Approximate values from a learned model.

Q: What does ML-HSE06 give for the (10-1) surface plane of CuFeMnO3 [#11] (from the bulk band edges)?
A: The IP is 5.01 eV.